Formula, Symmetry, System, Theory, Remark, Result
Pm-3m BaZrO3(100) on Pnma CaSc2O4(100), -, -, ML-r2SCAN+rVV10 with HSE06 band edges, -, conduction-band edge of BaZrO3 above that of CaSc2O4 -0.80 eV
tetragonal Y4Ru3Cu, "P4/mmm, No. 123", -, ML-r²SCAN, -, visible transmittance T_vis at a film thickness of 10 nm 34.1 %
orthorhombic CsTbCdS3, "Cmcm, No. 63", -, ML-r2SCAN+rVV10 shifted to the HSE06 gap, -, optical absorption edge at 10 μm⁻¹ (direct transitions only) 4.20 eV
hexagonal PtH2Cl3, "P63/mmc, No. 194", -, ML-r2SCAN+U+rVV10, -, c-axis hole effective mass 1.20 m₀
tetragonal Sr2IrAl3Ga4, "P-4m2, No. 115", -, ML-r²SCAN, -, imaginary part of the dielectric function at 633 nm 22.8
monoclinic In2MgRu2, "C2/c, No. 15", -, ML-r²SCAN, -, total magnetic moment per atom 0.001 μB per atom
orthorhombic CsZnIn2P3, "Ama2, No. 40", -, ML-r²SCAN, -, maximum longitudinal piezoelectric stress coefficient 0.11 C/m2
monoclinic Co3GaO8, "Cc, No. 9", -, ML-r2SCAN+U, -, hydrostatic pressure coefficient of the energy gap -7 meV/GPa
orthorhombic Al5Zn3CuSb2O17(110) slab, "Immm, No. 71", -, ML-r²SCAN, -, estimated surface band gap 0.35 eV
tetragonal Mg2MoB2, "P4/mbm, No. 127", -, ML-r²SCAN, -, second-order elastic constant C33 211 GPa
monoclinic AgBaGaSe3, "Cm, No. 8", "Sn_{Ba}, under the most favorable growth conditions for the defect", ML-r2SCAN+rVV10 with HSE06 band edges, further charges may be stable, formation energy in the -1 charge state with the Fermi level at the valence band maximum 2.05 eV
Zr5Ti12Sb15Br3, P-3m1, -, ML-r²SCAN, -, ρλ figure of merit along the worst transport axis 148 ×10⁻¹⁶ Ω m²
orthorhombic CaCTeO5, "Pbca, No. 61", evaluated at temperature T = 300 K, ML-r²SCAN, -, "κL,c 1.69 W/(m·K)"
triclinic AuCAs, "P-1, No. 2", -, ML-r²SCAN, -, TD 225 K
tetragonal MnPt5Sb, "P4/mmm, No. 123", -, ML-r²SCAN, -, K/G 2.72
Li5Bi(P2O7)2, P-1, -, ML-r2SCAN shifted to the HSE06 gap+SOC, -, optical absorption edge at 1 μm⁻¹ (direct transitions only) 5.32 eV